Machine-learning estimates for known or invented materials

ML-r²SCAN+rVV10 run on La2PtS5 (space group Pnma) finished: estimated band gap = 0.73 eV
ML-HSE06+SOC run on GaAs1−xSbx (x = 0.0625)/ZnS0.3125Se0.5625Te0.125, coherently strained to (001)-oriented GaP0.0625Sb0.9375 (remark: this method failed a lab check) finished: electron barrier from the first layer into the second = 0.49 eV